{"formula": "CaIn3Pd5Se5", "sg": "Amm2", "xc": "ML-r2SCAN", "elastic constant C12 [GPa]": 57}
{"formula": "MoRh₂Cu", "sg": "P6₃/mmc", "xc": "ML-r2SCAN", "elastic constant C12 [GPa]": 190}
{"formula": "BiCa₂GaO₆", "sg": "R3", "xc": "ML-r2SCAN", "(k_t²)_max [%]": 4.24}
{"formula": "Pt₂Sn₃Al", "sg": "P4̄m2", "xc": "ML-r2SCAN", "Im(ε) at 633 nm": 15.0}